Estimates, from a fitted model

Columns: ML-estimated Debye temperature [K]; ML-estimated volume per atom [Å³]; ML-estimated shear modulus [GPa]; ML-estimated hardness H [GPa]
NiPSm = 336 17.6 57 5.8
BiCr = 204 22 30.3 1.81
Cu6Zn2P5 = 289 14.5 43.3 4.39
YbSiNi6Pt4 = 296 13.5 77 5.3
Sc7Ge3 = 403 21 54 5.6
Ba2CaMg3Sb4 = 248 32 26.5 2.82
Y2B5Ga14 = 367 15.5 51 6.5
In4CaB12 = 560 11.1 95 15.5
Pb3AgCe5 = 146 31 22.3 2.19
NiTb2C4 = 438 13.2 69 9.3
CsSbPt = 147 33 14.2 2.19
Sc6AlP2 = 442 20 54 7.5
CdTa3 = 215 18.4 63 4.68
Sr9In38 = 162 28 13.4 1.42
Ni2EuN2 = 338 12.1 68 7.3
Cu45Co5Fe46.9In3.1 = 370 12.3 57 3.74
Mn0.98Zr0.02Al3 = 528 14.5 70 4.99
Li0.9Au0.1CdP = 296 19.0 31.8 2.96
TaRhIn = 248 17.3 61 5.6
Ti7Ni4Sn2Ge3W3 = 365 15.5 79 8.2
BaEuFe2Cu2Sb4 = 227 24 32.1 3.48
PdZr3 = 255 21 36.8 4.55
Ba2GdWO6 = 364 15.1 62 7.8
Au2Rb (Fd-3m) = 149 24 19.2 1.45
B7Si = 767 9.7 64 24.1
SrCr2Ge0.8As1.2 = 277 19.6 36.2 3.90
Cr1.93Fe0.07GeC (P63/mmc) = 483 11.3 84 2.89
TbTeAu4 = 157 21 26.1 2.02
MnSbS = 269 21 31.4 2.51
In2IrCe = 182 22 30.2 3.48
BLiNi2 = 430 9.8 58 7.6
SrAl0.39Ga0.61Ge = 278 25 35.9 3.51